Machine-learning estimates, not calculations

Calculations on Sr₃BiN (110)/BaZrO₃ (110) with estimated r2SCAN+rVV10 yield a work of separation of 0.68 J/m².
Calculations on I-42d CuGaTe2(103) on Immm Na2PtO2(011) with estimated r2SCAN+rVV10 yield a work of separation of 0.62 J/m².
With estimated r2SCAN+rVV10, we obtain for Mo₅Si₃ (100)/MgAu (110) a work of separation of 2.69 J/m².
With estimated r2SCAN+rVV10, we obtain for P63/mmc Be(0001) on R-3m La2GeI2(0001) (remark: this method failed a lab check: work of separation) a work of separation of 0.27 J/m².
With estimated r2SCAN+rVV10, we obtain for Pm-3m ScAl3(100) on Fm-3m Co(100) a work of separation of 4.4 J/m².
Calculations on Co₂Al₉ (101)/Pr (0001) with estimated r2SCAN+rVV10 yield a work of separation of 2.79 J/m².
With estimated r2SCAN+rVV10, we obtain for Au (110)/V₅Si₃ (100) a work of separation of 3.72 J/m².
Calculations on Ca₃PN (100)/MgF₂ (100) with estimated r2SCAN+rVV10 yield a work of separation of 0.93 J/m².
With estimated r2SCAN+rVV10, we obtain for ZrN (100)/SrAg₅ (101̄0) a work of separation of 1.51 J/m².
With estimated r2SCAN+rVV10, we obtain for C2/c MgGeO3(11-1) on Pnma Ca2GeO4(100) a work of separation of 1.19 J/m².
Calculations on Im-3m Ta(110) on R3m CsGeI3(11-20) with estimated r2SCAN+rVV10 (remark: this method failed a lab check: work of separation) yield a work of separation of 1.68 J/m².
With estimated r2SCAN+rVV10, we obtain for Pt (001) bonded to Li₂SiO₃ (100) (lithium metasilicate structure) (remark: this method failed a lab check: a work of adhesion's change between two substrates) a work of separation of 0.63 J/m².
With estimated r2SCAN+rVV10, we obtain for Ag (111)/Cs₂S₃ (110) (remark: this method failed a lab check: work of separation) a work of separation of 0.42 J/m².
Calculations on Rh₂P (111)/Mo (110) with estimated r2SCAN+rVV10 yield a work of separation of 3.82 J/m².
With estimated r2SCAN+rVV10, we obtain for ZrB₂ (101̄1)/Ag (110) a work of separation of 2.2 J/m².
With estimated r2SCAN+rVV10, we obtain for P63/mmc WSe2(0001) on F-43m BAs(111)A a work of separation of 0.35 J/m².
Calculations on As (0001)/YH₂ (111) with estimated r2SCAN+rVV10 yield a work of separation of 0.98 J/m².
Calculations on TiSi₂ (001) [Cmcm]/rhombohedral Al₂O₃ (011̄2) with estimated r2SCAN+rVV10 (remark: this method failed a lab check: work of separation) yield a work of separation of 1.19 J/m².
Calculations on I4/mmm Y2BiO2(103) on F-43m ZnSe(110) with estimated r2SCAN+rVV10 (remark: this method failed a lab check: work of separation) yield a work of separation of 0.64 J/m².
Calculations on K₂Se (111)/AgGaSe₂ (101) with estimated r2SCAN+rVV10 yield a work of separation of 0.31 J/m².
Calculations on RuAl (110)/V₃Si (110) with estimated r2SCAN+rVV10 yield a work of separation of 4.63 J/m².
Calculations on PbSe (100)/ZnSe₂ (100) with estimated r2SCAN+rVV10 yield a work of separation of 0.57 J/m².
With estimated r2SCAN+rVV10, we obtain for rhombohedral Al₂O₃ (0001)/MnTe (101̄2) a work of separation of 0.93 J/m².
Calculations on Cr₃C (001)/Cu₂MgSiSe₄ (110) with estimated r2SCAN+rVV10 (remark: this method failed a lab check: work of separation) yield a work of separation of 2.03 J/m².
With estimated r2SCAN+rVV10, we obtain for P21/m TaS3(10-1) on Pnma NiGe(101) a work of separation of 0.83 J/m².
Calculations on CuBSe₂ (110)/LiBr (100) with estimated r2SCAN+rVV10 yield a work of separation of 0.22 J/m².
Calculations on TaIr₃ (111)/Ta₃AlC₂ (0001) with estimated r2SCAN+rVV10 yield a work of separation of 5.9 J/m².
With estimated r2SCAN+rVV10, we obtain for ScPt (110)/BaPd (010) a work of separation of 1.4 J/m².
With estimated r2SCAN+rVV10, we obtain for Pb (001) bonded to YB-terminated YB₂ (112̄1) (aluminium diboride structure) (remark: this method has passed no lab check, and failed one on pairs that react) a work of separation of 1.3 J/m².
With estimated r2SCAN+rVV10, we obtain for LaRh₂ (110)/LuS (100) a work of separation of 2.69 J/m².
Calculations on TaS₃ (102̄)/ZnGeAs₂ (110) with estimated r2SCAN+rVV10 (remark: this method failed a lab check: work of separation) yield a work of separation of 0.24 J/m².
Calculations on YIr₂ (100)/Cu₂ZnGeTe₄ (001) with estimated r2SCAN+rVV10 (remark: this method failed a lab check: work of separation) yield a work of separation of 2.4 J/m².